Surrogate-model predictions for real and hypothetical materials (not calculations).

With ML-DFT-r2SCAN, we obtain for RhAu3 (C2/m) a plasma frequency of 4.67 eV.